Estimates for ideal, clean interfaces

Calculations on C49 ZrSi$_2$(021)/tetragonal CuBSe$_2$(101) with estimated r²SCAN+rVV10 (remark: this method failed a lab check: work of separation) yield an interface separation energy of 1.35 J/m².

With estimated r²SCAN+rVV10, we obtain for hexagonal Co(10$\bar{1}$0)/cubic GaSb(110) (remark: this method failed a lab check: work of separation) an interface separation energy of 2.06 J/m².

Calculations on Ca(001) on GeO2(100) (rutile structure) with estimated r²SCAN+rVV10 (remark: this method failed a lab check: a work of adhesion's change between two substrates) yield a work of interfacial separation per unit area of 2.42 J/m².

Calculations on Fm-3m YB12(111) on P-3m1 MgCl2(0001) with estimated r²SCAN+rVV10 (remark: this method failed a lab check: work of separation) yield an interface separation energy of 0.19 J/m².

Calculations on I4/mcm Mo5Ge3(100) on Pnna GeAsSe(001) with estimated r²SCAN+rVV10 (remark: this method failed a lab check: work of separation) yield an interface separation energy of 1.26 J/m².

Calculations on monoclinic NbSe$_3$(001)/Chevrel-phase Mo$_3$Te$_4$(10$\bar{1}$1) with estimated r²SCAN+rVV10 yield an interface separation energy of 0.42 J/m².

Calculations on L12 CuAu$_3$(100)/hexagonal SrAs(10$\bar{1}$0) with estimated r²SCAN+rVV10 (remark: this method failed a lab check: work of separation) yield an interface separation energy of 1.91 J/m².

Calculations on monoclinic Pt$_3$Si(110)/cubic LaMg(110) with estimated r²SCAN+rVV10 yield an interface separation energy of 3.79 J/m².

Calculations on P4/mmm PdHg(111) on Cmcm NiB(010) with estimated r²SCAN+rVV10 yield an interface separation energy of 2.62 J/m².

Calculations on Ce(111) on a ζ-Fe2N-structured Mo$_2$C(111) substrate with estimated r²SCAN+rVV10 (remark: this method has passed no lab check, and failed one on pairs that react) yield a work of interfacial separation per unit area of 3.62 J/m².

With estimated r²SCAN+rVV10, we obtain for rutile RuO$_2$(100)/orthorhombic Hf$_3$AlN(010) an interface separation energy of 5.73 J/m².

Calculations on hexagonal CdSe(0001)B/cubic InP(111)A with estimated r²SCAN+rVV10 yield an interface separation energy of 1.69 J/m².

Calculations on D0a TaNi$_3$(001)/monoclinic MoO$_2$(100) with estimated r²SCAN+rVV10 yield an interface separation energy of 2.2 J/m².

With estimated r²SCAN+rVV10, we obtain for Pm-3m PaIr3(110) on Pnma Sr3GeO(100) (remark: this method failed a lab check: work of separation) an interface separation energy of 2.42 J/m².

With estimated r²SCAN+rVV10, we obtain for Os(0001) on a rock salt-structured CaO(001) substrate (remark: this method failed a lab check: a work of adhesion's change between two substrates) a work of interfacial separation per unit area of 0.98 J/m².

Calculations on Ca(111) on ZrSi(111) (FeB structure) with estimated r²SCAN+rVV10 (remark: this method has passed no lab check, and failed one on pairs that react) yield a work of interfacial separation per unit area of 1.85 J/m².

Calculations on cubic LaNi$_2$(111)/orthorhombic Na$_2$PtO$_2$(010) with estimated r²SCAN+rVV10 (remark: this method failed a lab check: work of separation) yield an interface separation energy of 1.22 J/m².

With estimated r²SCAN+rVV10, we obtain for tetragonal TiH$_2$(101)/fcc Pt(110) an interface separation energy of 4.14 J/m².

Calculations on fluorite-type NiSi$_2$(110)/cubic Cu$_3$TaS$_4$(110) with estimated r²SCAN+rVV10 (remark: this method failed a lab check: work of separation) yield an interface separation energy of 1.03 J/m².

With estimated r²SCAN+rVV10, we obtain for Zr(0001) on B-ended MgB2(0001) (aluminium diboride structure) (remark: this method has passed no lab check, and failed one on pairs that react) a work of interfacial separation per unit area of 7.59 J/m².

With estimated r²SCAN+rVV10, we obtain for rhombohedral LaCuO$_3$(01$\bar{1}$2)/cubic Nb$_3$Sn(100) an interface separation energy of 7.17 J/m².

With estimated r²SCAN+rVV10, we obtain for cubic TbHg(111)/rhombohedral Ni$_3$C(01$\bar{1}$2) an interface separation energy of 3.63 J/m².

With estimated r²SCAN+rVV10, we obtain for cubic ZrN(100)/tetragonal AgAlS$_2$(103) (remark: this method failed a lab check: work of separation) an interface separation energy of 1.26 J/m².

Calculations on tetragonal Sn(100)/orthorhombic Ti$_3$B$_4$(001) with estimated r²SCAN+rVV10 yield an interface separation energy of 2.82 J/m².